Values estimated by a neural network for materials that may not exist:

compound	space group	case	functional	result
CeMn5CuGe3	#194	-	ML-r²SCAN	reflectance (650 nm) 50.1 %
LaAgSeS	#166	(11-20) surface	ML-r2SCAN+rVV10	estimated gap at face 1.95 eV